Machine-learning estimates, not calculations

Within ML-estimated HSE06, the Cr interstitial adjacent to a single Be atom replacing Sn in rutile SnO2 is found to have a binding energy of the +2 complex of 3.35 eV. P_i in the +3 charge state in bixbyite Y2O3 was studied in ML-r2SCAN, where its migration barrier equals 1.91 eV. The +1 state of vacancy-assisted Au on C sites (with V_C) in diamond was studied in surrogate HSE06, where its kinetic barrier to long-range diffusion equals 8.64 eV. Within ML-HSE06, the N_F substitutional defect and Si occupying one F site side by side in CaF2 (space group Fm-3m) is found to have a binding energy with pair and constituents neutral of 5.1 eV.